Learned estimates of DFT results for materials that may not exist:

At the ML-r2SCAN level, Nb$_{2}$C$_{2}$Te in No. 15 shows an imaginary part of the dielectric constant due to interband transitions at 0.75 eV of 30.3.

At the ML-r2SCAN level, MgZr$_{4}$Sn$_{4}$ in No. 139 shows a R(650 nm) of 50.4 %.